Estimates, from a fitted model

Columns: ML-estimated formation enthalpy [eV per atom]; ML-estimated shear modulus G [GPa]; ML-estimated thermal conductivity k [W/(m K)]; ML-estimated atomic volume [Å^3]; ML-estimated Youngs modulus [gigapascals]
Ti2Au (space group Fd-3m, No. 227) | -0.32 55 27 16.85 148
TaBiF8 | -2.90 16.4 0.8 15.32 40.7
Ir7In3 | -0.07 84 10 15.92 225
Y4As3 | -1.47 41.1 2.6 24.4 106
Cs2RbLuBr6 (space group Fm-3m, No. 225) | -2.17 7.3 0.57 40.0 18.7
ZrCo3 (space group P63/mmc) | -0.31 55 20 13.20 155
Ti3P | -0.89 74 5.0 15.32 199
Li5F2 | -1.79 17.4 51 12.10 41.0